Estimated by a model fitted to DFT

When a Hf vacancy defect next to an In-for-Hf substitution in baddeleyite-type hafnium(IV) oxide is calculated with ML-estimated HSE06 (remark: shallow levels aren't counted), the transition level above valence band (+1/0) is 0.66 eV.
When F in an interstitial position next to a Ti-for-C substitution in 4H-carborundum is calculated with ML-estimated HSE06 (remark: shallow levels aren't counted), the transition level above valence band (+1/0) is 1.19 eV.
We ran ML-HSE06 on a Ta-for-Zr substitution next to a Cu-for-Zr substitution in monoclinic zirconium(IV) oxide (P2_1/c, monoclinic) (remark: shallow levels aren't counted) and found that its transition level above valence band (-1/-2) is 2.82 eV.
When a Ni-for-Al substitution next to a C-for-O substitution in alpha-aluminum(III) oxide is calculated with estimated HSE06 (remark: shallow levels aren't counted), the transition level above valence band (-3/-4) is 7.46 eV.
When an O vacancy defect next to a Re-for-Si substitution in alpha-quartz silicon(IV) oxide (P3_221, trigonal) is calculated with surrogate HSE06 (remark: shallow levels aren't counted), the transition level above valence band (-1/-2) is 7.74 eV.